In place of calculations or measurements, all entries below give a machine-learned model's estimate of what the named method would yield. Some random noise has been added.

With ML-predicted r2SCAN, the segregation energy per dopant atom for the Pt interstitial sitting between the Yb film and the SiGe(110) surface (remark: an idealized interface) is -3.59 eV.
ML-predicted r2SCAN puts the segregation energy per atom (most stable interface position minus a position inside the semiconductor) for S at a site normally held by Si at the junction of amorphous La0.6Sc0.4O1.5 and SiGe(001) (remark: an idealized interface; a learned potential made the glass) at -1.3 eV.
The entry for Be at a site normally held by Si placed at the CaGe2-on-Si(111) interface (remark: an idealized interface) records the ML-predicted r2SCAN dopant segregation energy as -0.7 eV.
The value we adopt for the ML-predicted r2SCAN segregation energy per atom (most stable interface position minus a position inside the semiconductor) of the Cl_i defect at an interface site in the Cr3Si/Si(001) stack (remark: an idealized interface) is -1.9 eV.
The interface segregation energy (referenced to the dopant inside the semiconductor, negative if the best interface site attracts it) for a single Ru interstitial where Ti5Si3 (Mn5Si3 type) meets SiGe(001) (remark: an idealized interface), according to ML-predicted r2SCAN, is -3.8 eV.
We report the ML-predicted r2SCAN segregation energy (best interface site versus semiconductor bulk, negative values favour pile-up) for the NiSi (MnP type)/SiGe(110) interface with an extra Pt atom between lattice sites (remark: an idealized interface) as about -2.9 eV.
The ML-predicted r2SCAN value of the dopant segregation energy (positive if the dopant prefers the semiconductor interior to every interface site) for an interstitial Mn atom at the buried interface of V3Pt-covered Ge(110) (remark: an idealized interface) is about -2.2 eV.
For reference, the ML-predicted r2SCAN segregation energy per atom (most stable interface position minus a position inside the semiconductor) for a single S atom replacing Si at the plane of contact between amorphous Hf0.6Mg0.4O1.6 and Si(001) (remark: an idealized interface; a learned potential made the glass) is -1.0 eV.
This section concerns Pt3In on Si(110) with the Cr_i defect at the interface (remark: an idealized interface), whose segregation energy (minimum dopant energy over interface sites minus its energy within the semiconductor) in ML-predicted r2SCAN is about -1.82 eV.
Here the interfacial segregation energy (energy at the preferred interface site, taking the semiconductor interior as zero) for an interface between Lu and Si(111) containing interstitial N (remark: an idealized interface) is given by ML-predicted r2SCAN as -2.3 eV.
For substitutional Al on the Si site in the interfacial region of ScNi2Ga/Si(111) (remark: an idealized interface), the segregation energy (best interface site versus semiconductor bulk, negative values favour pile-up) at the ML-predicted r2SCAN level of theory is about -1.8 eV.
For Zn on the Ge sublattice where LaGe meets Ge(001) (remark: an idealized interface), the solute segregation energy (energy with the dopant at its preferred interface site less that with it in the semiconductor) at the ML-predicted r2SCAN level of theory is -1.33 eV.
Estimated interfacial dopant segregation energy for a single Cu interstitial where Ag meets SiGe(001) (remark: an idealized interface) (ML-predicted r2SCAN): about -1.1 eV.
For a substitutional Sn atom at the interface of Si(001) with an overlayer of Sc5Sn3 (relaxed from COD 8104090) (remark: an idealized interface), the minimum segregation energy (interface minus semiconductor interior, at the most favourable site) expected from ML-predicted r2SCAN is about -0.60 eV.
System: C at an interstitial site at the interface of SiGe(001) with an overlayer of ZrGe2 (remark: an idealized interface); functional: ML-predicted r2SCAN; dopant segregation energy: -1.58 eV.
Next is substitutional Mg at the boundary between Ge(111) and a film of MoAl5 (relaxed from COD 1522874) (remark: an idealized interface), where ML-predicted r2SCAN puts the energy of segregation (dopant at the optimal interface site minus dopant in the semiconductor) at -1.7 eV.
Method: ML-predicted r2SCAN; property: bulk-to-interface segregation energy; structure: substitutional Al at the buried interface of In-covered Ge(110) (remark: an idealized interface); value: about -0.24 eV.
Here the bulk-to-interface transfer energy (dopant energy at the best interface site minus that in the semiconductor) for interstitial Ag at the plane of contact between YPt2 (relaxed from COD 2310882) and Si(110) (remark: an idealized interface) is given by ML-predicted r2SCAN as -1.5 eV.
